# A fitted model's guesses for possibly hypothetical materials (not calculations)

[ML-r2SCAN] Fr2NaSi5BO13 (Pbam, no. 55): hole effective mass = 12.6 m_e
[ML-r2SCAN] KSrNb2O6F (Ima2) (remark: without LO-TO splitting): highest optical phonon frequency at Γ = 906 1/cm
[ML-r2SCAN with hybrid band edges] amorphous Ti0.9Nb0.1O1.25N0.53 deposited on GaN (remark: a learned potential made the glass; this method failed a lab check): conduction band offset (Ti0.9Nb0.1O1.25N0.53 relative to GaN) = 0.08 eV
[ML-r2SCAN+rVV10] amorphous 38.2Al2O3·37.4SiO2·13Ta2O5·11.4P2O5 (remark: a learned potential made the glass): volumetric mass density = 3.59 g/cm^3